Surrogate-model predictions

With ML-estimated r2SCAN+rVV10, we obtain for the SrZn$_2$As$_2$(10-11) (P-3m1)/Ge(100) (Fd-3m) interface a work of separation (WoS) of 0.9 J m⁻².